Within ML-r²SCAN, dilute-limit Se incorporation in cubic columbium (Nb) in #229 is found to have an impurity solution energy relative to its pure element of -0.81 eV.